Learned estimates of DFT results for known or invented materials (not first-principles results)

Calculations on GaFeAg2Pb2F12 [P212121] (at 300 K) with ML-r2SCAN+U yield a phonon thermal conductivity of the isotopically pure crystal of 0.6 W m-1 K-1. Calculations on PdS2Sn [Pmna, orthorhombic] (for T = 300 K) with ML-r2SCAN meta-GGA yield a phonon thermal conductivity of the isotopically pure crystal of 4 W m-1 K-1. Calculations on Cs2O7Pb2Si2 [P-3m1, trigonal] (for T = 300 K) with ML-r2SCAN meta-GGA yield a phonon thermal conductivity of the isotopically pure crystal of 1.6 W m-1 K-1. With ML-r2SCAN meta-GGA, we obtain for Y2Pt2O7 [Fd-3m] (temperature: 300) an isotopically pure average lattice thermal conductivity at 300 K (r2SCAN, BTE) of 20 W m-1 K-1.